Surrogate-model predictions

## trigonal Ti2O (01-11)/rhombohedral BiAlO3 (11-20) interface
ML-predicted r²SCAN+rVV10 results
remark: this method failed a lab check: work of separation
work of separation: 3.6 J/m²

## hexagonal MoN (10-10)/cubic SrHg (110) interface
ML-predicted r²SCAN+rVV10 results
work of separation: 2.2 J/m²

## rock-salt GdSb (100)/TiO2 (100) [P42/mnm] interface
ML-predicted r²SCAN+rVV10 results
remark: this method failed a lab check: work of separation
work of separation: 1.3 J/m²

## Rh (001)/SnO (001) (litharge structure) stack
ML-predicted r²SCAN+rVV10 results
remark: this method failed a lab check: a work of adhesion's change between two substrates
work of separation: 2.4 J/m²

## orthorhombic YCuS2 (100)/tetragonal Cu2HgSiTe4 (001) interface
ML-predicted r²SCAN+rVV10 results
work of separation: 0.5 J/m²

## tetragonal TiAl (101)/cubic AcH2 (110) interface
ML-predicted r²SCAN+rVV10 results
work of separation: 1.5 J/m²

## rutile IrO2 (100)/α-BiTaO4 (010) interface
ML-predicted r²SCAN+rVV10 results
remark: this method failed a lab check: work of separation
work of separation: 0.6 J/m²

## AgMg (110)/TiO2 (101) (rutile structure) stack
ML-predicted r²SCAN+rVV10 results
remark: this method failed a lab check: a work of adhesion's change between two substrates
work of separation: 1.5 J/m²

## cubic YbHg (110)/tetragonal Nb5Si3 (110) interface
ML-predicted r²SCAN+rVV10 results
work of separation: 2.7 J/m²

## Pb (001)/HfO2 (001) (tetragonal zirconia structure) stack
ML-predicted r²SCAN+rVV10 results
remark: this method failed a lab check: a work of adhesion's change between two substrates
work of separation: 0.5 J/m²

## cubic NbO (110)/orthorhombic SnS (100) interface
ML-predicted r²SCAN+rVV10 results
remark: this method failed a lab check: work of separation
work of separation: 0.8 J/m²

## cubic Ba3SnO (100)/rutile IrO2 (101) interface
ML-predicted r²SCAN+rVV10 results
work of separation: 2.5 J/m²

## hexagonal MoC (11-20)/tetragonal CsAgO (110) interface
ML-predicted r²SCAN+rVV10 results
remark: this method failed a lab check: work of separation
work of separation: 1.1 J/m²

## cubic ScPt3 (111)/C15 ScNi2 (111) interface
ML-predicted r²SCAN+rVV10 results
work of separation: 4.1 J/m²

## orthorhombic Cu3Ge (100)/rhombohedral Sr2NI (10-14) interface
ML-predicted r²SCAN+rVV10 results
remark: this method failed a lab check: work of separation
work of separation: 1 J/m²

## Bi(0001) on TaB(111) (CrB structure)
ML-predicted r²SCAN+rVV10 results
remark: this method has passed no lab check, and failed one on pairs that react
work of separation: 1.2 J/m²

## orthorhombic Nb2C (100)/tetragonal WSi2 (001) interface
ML-predicted r²SCAN+rVV10 results
work of separation: 4.1 J/m²

## cubic LaSn3 (110)/hexagonal Mg (0001) interface
ML-predicted r²SCAN+rVV10 results
work of separation: 1.1 J/m²

## P63/mmc PdTe(0001) on P4/mmm MnPt(101)
ML-predicted r²SCAN+rVV10 results
work of separation: 2.2 J/m²

## cubic CdS (100)/tetragonal Ba2CaWO6 (110) interface
ML-predicted r²SCAN+rVV10 results
work of separation: 1.2 J/m²

## hexagonal WC (11-20)/hexagonal LaCu2 (10-10) interface
ML-predicted r²SCAN+rVV10 results
work of separation: 3.4 J/m²

## Pnma Pt3Ge2(100) on Fm-3m Yb(111)
ML-predicted r²SCAN+rVV10 results
work of separation: 3.8 J/m²

## orthorhombic Ta5B6 (010)/rhombohedral Ba2PCl (10-14) interface
ML-predicted r²SCAN+rVV10 results
remark: this method failed a lab check: work of separation
work of separation: 2 J/m²

## C15 ScNi2 (111)/rhombohedral B13C2 (0001) interface
ML-predicted r²SCAN+rVV10 results
work of separation: 4.3 J/m²